* Bi2TiO5 in Cmc21, No. 36, temp. 300 K: ML-DFT-r2SCAN CV per unit volume 2.2 MJ/(m³ K)